Task: estimate the ML-r2SCAN+rVV10 result for amorphous Sn91Al5Ga2Zn2 oxide (remark: a learned potential made the glass).
Answer: mass per unit volume 6.43 g/cm^3

Task: estimate the ML-r2SCAN+rVV10 result for amorphous Mg43Zr32Ti25 oxide (remark: a learned potential made the glass).
Answer: mass per unit volume 4.24 g/cm^3

Q: What does ML-r2SCAN give for a-Fe<sub>56</sub>Zr<sub>26</sub>Hf<sub>10</sub>Y<sub>8</sub> (at.%) (remark: a learned potential made the glass)?
A: The mass per unit volume is 7.74 g/cm^3.

Q: What does ML-r2SCAN+rVV10 give for melt-quenched amorphous Al<sub>2</sub>O<sub>3</sub>–ZrO<sub>2</sub>–SiO<sub>2</sub> (53.8 mol% Al<sub>2</sub>O<sub>3</sub>, 27.7 mol% ZrO<sub>2</sub>, 18.5 mol% SiO<sub>2</sub>) (remark: a learned potential made the glass)?
A: The mass per unit volume is 3.57 g/cm^3.

Task: estimate the ML-r2SCAN+rVV10 result for melt-quenched amorphous Si<sub>0.74</sub>Al<sub>0.15</sub>B<sub>0.11</sub>O<sub>0.75</sub>N<sub>0.75</sub> (remark: a learned potential made the glass).
Answer: mass per unit volume 2.71 g/cm^3

Q: What does ML-r2SCAN+rVV10 give for melt-quenched amorphous Al<sub>0.66</sub>Zr<sub>0.34</sub>O<sub>0.68</sub>N<sub>0.66</sub> (remark: a learned potential made the glass)?
A: The mass per unit volume is 4.11 g/cm^3.

Q: What does ML-r2SCAN+rVV10 give for melt-quenched amorphous Ge<sub>13</sub>As<sub>37</sub>Se<sub>50</sub> (at.%) (remark: a learned potential made the glass)?
A: The mass per unit volume is 4.38 g/cm^3.

Q: What does ML-r2SCAN give for a-Fe<sub>80</sub>Co<sub>17</sub>Mo<sub>3</sub> (at.%) (remark: a learned potential made the glass)?
A: The mass per unit volume is 7.95 g/cm^3.

Q: What does ML-r2SCAN give for amorphous Zr24Ni38Al32B6 (remark: a learned potential made the glass)?
A: The mass per unit volume is 6.10 g/cm^3.

Q: What does ML-r2SCAN+rVV10 give for melt-quenched amorphous SiO<sub>2</sub>–B<sub>2</sub>O<sub>3</sub>–Al<sub>2</sub>O<sub>3</sub>–P<sub>2</sub>O<sub>5</sub> (49.6 mol% SiO<sub>2</sub>, 18 mol% B<sub>2</sub>O<sub>3</sub>, 15.8 mol% Al<sub>2</sub>O<sub>3</sub>, 16.5 mol% P<sub>2</sub>O<sub>5</sub>) (remark: a learned potential made the glass)?
A: The mass per unit volume is 2.25 g/cm^3.

Q: What does ML-r2SCAN+rVV10 give for amorphous Ta71B29 oxide (remark: a learned potential made the glass)?
A: The mass per unit volume is 6.27 g/cm^3.

Q: What does ML-r2SCAN+rVV10 give for melt-quenched amorphous La<sub>2</sub>O<sub>3</sub>–HfO<sub>2</sub>–Al<sub>2</sub>O<sub>3</sub> (36 mol% La<sub>2</sub>O<sub>3</sub>, 52.9 mol% HfO<sub>2</sub>, 11 mol% Al<sub>2</sub>O<sub>3</sub>) (remark: a learned potential made the glass)?
A: The mass per unit volume is 6.98 g/cm^3.